Ta3Nb/a-Al2O3 stack
functional: ML-r²SCAN
remark: a learned potential made the glass; this method failed a lab check
effective work function: 3.9 eV

AgSbF6(01-12) (space group R-3, rhombohedral), from the bulk band edges
functional: ML-HSE
ionization potential: 9.3 eV

(NO)(PF5)(PF6) (space group C2, monoclinic)
functional: ML-r2SCAN+rVV10
predicted band gap: 3.1 eV

Ge24Sb29Te20Se27 glass (at.%)
functional: ML-r2SCAN with HSE06's shift
remark: a learned potential made the glass; this method failed a lab check
predicted Tauc gap: 0.6 eV